# Machine-learning estimates (not first-principles results)

Calculations on an amorphous SiO₂/HfO₂ gate stack with 50% Ba–50% In oxide dipole layer with ML-DFT-r2SCAN (remark: a learned potential made the glass; this method failed a lab check; the HfO2 is largely crystalline) yield a threshold shift of -0.91 V.

With ML-DFT-r2SCAN, we obtain for the orthorhombic Ag₂CdGeS₄(010) surface [Pna2₁] an ionization energy of 5.9 eV.

With ML-DFT-HSE06, we obtain for MgZrSe2 [P63/mmc] an electronic permittivity of 13.

Calculations on the hexagonal VGe₂(112̄1) surface [P6₄22] with ML-DFT-r2SCAN yield a work function of 4.4 eV.